Properties predicted by machine learning for known or invented materials (not simulated directly).

When Mg4O(VO4)2 (space group Pnma, orthorhombic) is calculated with ML-r2SCAN meta-GGA, the splitting between the lowest CB and the next like-spin CB is 0.00 eV. When PaNb3NiB6W2 (space group P4/nmm, tetragonal) is calculated with ML-r2SCAN meta-GGA, the spin polarization P at the Fermi energy is 2 %. When SrRuZn intermetallic (space group Pnma, orthorhombic) is calculated with ML-r2SCAN meta-GGA, the √⟨v_F²⟩ is 3.50 ×10⁵ m/s. When Mo3GaC2 (molybdenum gallium carbide) (space group P63/mmc, hexagonal) is calculated with ML-r2SCAN meta-GGA, the Im ε_inter at ħω = 3 eV is 15.6. When Al7ZnAg2 intermetallic (space group I4/mmm, tetragonal) is calculated with ML-r2SCAN meta-GGA, the Im ε_inter at ħω = 2 eV is 38.2. We ran ML-r2SCAN meta-GGA on Mg5Cd3Ni2Sn10N20 (space group P1, triclinic) and found that its double refraction is 0.076. We ran ML-r2SCAN + spin-orbit coupling on ZrTeSe4 (space group Imma, orthorhombic) and found that its magnitude of the valence-band spin splitting is 0.00 meV. We ran ML-r2SCAN+rVV10 on tetragonal PbTiO3(100)/tetragonal SnO(001) and found that its interface dipole potential step ΔV is 0.61 eV. We ran ML-r2SCAN with HSE06 band edges on a sulfur-site vacancy in thiospinel ZnCo2S4 (growth conditions most conducive to defect formation) (remark: further charges may be stable) and found that its energy of formation for net charge +2 with the electron chemical potential at the VBM is 0.63 eV. When Nb(110) bonded to WSi2(101) is calculated with ML-r2SCAN+rVV10, the interfacial separation is 1.90 Å. We ran ML-r2SCAN+rVV10 and r2SCAN on InAlTe3 (space group Cc) and found that its sum of IR intensities is 1044 km/mol. We ran ML-r2SCAN meta-GGA on Y5TiRh6 (space group Cmmm) and found that its Im ε_inter at ħω = 3 eV is 10.6.